Machine-learning estimates, not calculations

K2PdCl6 (111) on top of MoSe2 (0001) / ML-predicted r2SCAN+rVV10 / work of separation 0.28 J m⁻²
Pd (100) on top of YPt3 (110) / ML-predicted r2SCAN+rVV10 / work of separation 3.94 J m⁻²
TiSi2 (001) [Fddd] on top of Na2S (111) / ML-predicted r2SCAN+rVV10 (remark: this method failed a lab check: work of separation) / work of separation 0.85 J m⁻²
YCu5 (11-21) on top of Dy (10-10) / ML-predicted r2SCAN+rVV10 / work of separation 2.77 J m⁻²
Sm (0001) on top of AgScSe2 (10-10) / ML-predicted r2SCAN+rVV10 (remark: this method failed a lab check: work of separation) / work of separation 2.14 J m⁻²
TbHg (111) on top of Sc3InN (110) / ML-predicted r2SCAN+rVV10 / work of separation 2.47 J m⁻²
Cr (100) on top of MnTe (10-10) / ML-predicted r2SCAN+rVV10 (remark: this method failed a lab check: work of separation) / work of separation 1.44 J m⁻²
CaS (100) on top of Cu2CdSnS4 (001) / ML-predicted r2SCAN+rVV10 / work of separation 0.72 J m⁻²
hexagonal NbN (10-10) on top of ZnF2 (101) / ML-predicted r2SCAN+rVV10 (remark: this method failed a lab check: work of separation) / work of separation 0.88 J m⁻²
Pm-3m CoAl(110) on I4/mcm TiSb2(110) / ML-predicted r2SCAN+rVV10 / work of separation 2.45 J m⁻²
LiNbO2 (0001) on top of CaPdF6 (11-20) / ML-predicted r2SCAN+rVV10 / work of separation 2.75 J m⁻²
SrPd5 (0001) on top of PrMg2 (111) / ML-predicted r2SCAN+rVV10 / work of separation 3.76 J m⁻²
Fm-3m Ag(111) on I4/mmm Y2BiO2(101) / ML-predicted r2SCAN+rVV10 / work of separation 1.01 J m⁻²
CaMg2Sb2 (0001) on top of AgBr (100) / ML-predicted r2SCAN+rVV10 / work of separation 0.92 J m⁻²
Pd (111) on top of Ir (111) / ML-predicted r2SCAN+rVV10 / work of separation 4.8 J m⁻²
K2Se (111) on top of BeO (0001)B / ML-predicted r2SCAN+rVV10 / work of separation 1.28 J m⁻²
ferroelectric orthorhombic HfO2 (100) on top of RuGe (100) / ML-predicted r2SCAN+rVV10 / work of separation 1.41 J m⁻²
P6/mmm VB2(10-12) on Pnma Nb2C(201) / ML-predicted r2SCAN+rVV10 / work of separation 4.35 J m⁻²
F-43m GaP(110) on Cmc21 Si2N2O(110) / ML-predicted r2SCAN+rVV10 / work of separation 1 J m⁻²
Immm V3B4(110) on I4/mmm Ca4As2O(001) / ML-predicted r2SCAN+rVV10 (remark: this method failed a lab check: work of separation) / work of separation 1.36 J m⁻²
Sc (0001) on MoC (10−11) (tungsten carbide type) / ML-predicted r2SCAN+rVV10 (remark: this method has passed no lab check, and failed one on pairs that react) / work of separation 3.76 J m⁻²
I4/mmm WSi2(110) on F-43m BeTe(111)A / ML-predicted r2SCAN+rVV10 (remark: this method failed a lab check: work of separation) / work of separation 1.46 J m⁻²
PtCoO2 (0001) on top of BAs (100) / ML-predicted r2SCAN+rVV10 (remark: this method failed a lab check: work of separation) / work of separation 4.69 J m⁻²
Pt2B (0001) on top of RuP2 (010) / ML-predicted r2SCAN+rVV10 (remark: this method failed a lab check: work of separation) / work of separation 3.26 J m⁻²